Estimated by a model fitted to DFT

Crystal; Functional; Remark; Result
hexagonal ScTe(101̄0)/rhombohedral PtTe(0001) interface; ML-r²SCAN+rVV10; -; work of separation per unit area 0.34 J/m2
TiAl(101)/Si₃N₄(101̄0) (α-silicon nitride structure) stack; ML-r²SCAN+rVV10; this method failed its lab check; interface separation energy 2.98 J/m2
W(110)/YVO₄(100) (zircon type) stack; ML-r²SCAN+rVV10; this method failed a lab check: a work of adhesion's change between two substrates; interface separation energy 1.4 J/m2
CoAl(110)/SnO2-terminated BaSnO₃(001) (cubic perovskite type) stack; ML-r²SCAN+rVV10; this method failed a lab check: a work of adhesion's change between two substrates; interface separation energy 2.1 J/m2
tetragonal W₅Si₃(100)/hexagonal CdS(112̄0) interface; ML-r²SCAN+rVV10; this method failed a lab check: work of separation; work of separation per unit area 1.53 J/m2
L12 NbRh₃(110)/cubic SrHg(111) interface; ML-r²SCAN+rVV10; -; work of separation per unit area 2.63 J/m2
I41md NbAs(001) on P42/mnm TaO2(100); ML-r²SCAN+rVV10; -; work of separation per unit area 2.71 J/m2
rhombohedral Ti₅Al₂C₃(0001)/tetragonal ZrO₂(101) interface; ML-r²SCAN+rVV10; this method failed a lab check: work of separation; work of separation per unit area 2.44 J/m2
Pnma NdScO3(001) on P21/c Pb2O3(100); ML-r²SCAN+rVV10; -; work of separation per unit area 1.21 J/m2
cubic SrN₂O₆(110)/perovskite NdRhO₃(100) interface; ML-r²SCAN+rVV10; -; work of separation per unit area 0.93 J/m2
cubic Ag₂O(100)/cubic CdTe(100) interface; ML-r²SCAN+rVV10; -; work of separation per unit area 1.27 J/m2
CsCl-type SmRh(111)/hexagonal Zr₅Al₃C(0001) interface; ML-r²SCAN+rVV10; -; work of separation per unit area 3.73 J/m2
tetragonal Sn(101)/CsCl-type HoHg(111) interface; ML-r²SCAN+rVV10; -; work of separation per unit area 2.14 J/m2
Pca21 HfO2(100) on Pm-3m TlBr(100); ML-r²SCAN+rVV10; -; work of separation per unit area 0.24 J/m2
trigonal MgO₂H₂(0001)/cubic GaSb(111)B interface; ML-r²SCAN+rVV10; -; work of separation per unit area 0.53 J/m2
rhombohedral ZnPtF₆(011̄2)/hexagonal AlN(112̄0) interface; ML-r²SCAN+rVV10; -; work of separation per unit area 1.99 J/m2
L10 NbIr(100)/L12 NbIr₃(110) interface; ML-r²SCAN+rVV10; -; work of separation per unit area 7.21 J/m2
rock-salt GdSb(100)/orthorhombic Cs₂P₃(111) interface; ML-r²SCAN+rVV10; this method failed a lab check: work of separation; work of separation per unit area 0.57 J/m2
hexagonal LaZn₅(112̄1)/trigonal CdAs₂O₆(101̄0) interface; ML-r²SCAN+rVV10; this method failed a lab check: work of separation; work of separation per unit area 3.24 J/m2
cubic LaSn₃(110)/cubic K₂PtCl₆(110) interface; ML-r²SCAN+rVV10; this method failed a lab check: work of separation; work of separation per unit area 1.33 J/m2
P6/mmm YCo5(11-21) on P63/mmc BaAgP(10-10); ML-r²SCAN+rVV10; this method failed a lab check: work of separation; work of separation per unit area 1.72 J/m2
tetragonal CuInSe₂(101)/rhombohedral ZrCl₂(0001) interface; ML-r²SCAN+rVV10; -; work of separation per unit area 0.2 J/m2
fcc Ag(111)/scheelite CaWO₄(101) interface; ML-r²SCAN+rVV10; this method failed a lab check: work of separation; work of separation per unit area 0.54 J/m2
hexagonal Co(0001)/fcc Pd(111) interface; ML-r²SCAN+rVV10; -; work of separation per unit area 3.87 J/m2
tetragonal MoO₂(100)/cubic TlBr(110) interface; ML-r²SCAN+rVV10; this method failed a lab check: work of separation; work of separation per unit area 0.34 J/m2
Rh(001)/Si-terminated La₂SiO₅(010) (X1 oxyorthosilicate type) stack; ML-r²SCAN+rVV10; this method failed a lab check: a work of adhesion's change between two substrates; interface separation energy 1.18 J/m2
Heusler Co₂MnSn(100)/hexagonal LaSeF(0001) interface; ML-r²SCAN+rVV10; this method failed a lab check: work of separation; work of separation per unit area 1.42 J/m2
rhombohedral CaCN₂(011̄2)/β-Ag₂MoO₄(110) interface; ML-r²SCAN+rVV10; -; work of separation per unit area 0.93 J/m2
Fm-3m Ca(111) on P-31c Ti6O(10-10); ML-r²SCAN+rVV10; -; work of separation per unit area 1.9 J/m2
R-3c LaCuO3(11-20) on I-42d CuGaS2(110); ML-r²SCAN+rVV10; this method failed a lab check: work of separation; work of separation per unit area 1.48 J/m2
cubic ThN(100)/hexagonal ZnS(101̄0) interface; ML-r²SCAN+rVV10; this method failed a lab check: work of separation; work of separation per unit area 1.31 J/m2
hexagonal WN(0001)/tetragonal Ni₃P(101) interface; ML-r²SCAN+rVV10; -; work of separation per unit area 5.02 J/m2